# Neural-network predictions (not calculations)

Calculations on monoclinic La-Pd-Rh compound La₄Pd₂Rh₅ [P2/m, monoclinic] with ML-r²SCAN yield a plasma frequency of 2.9 eV.